compound, functional, remark, E_form [eV atom⁻¹]
amorphous Sn71Se29, ML-r2SCAN+rVV10, a learned potential made the glass, -0.1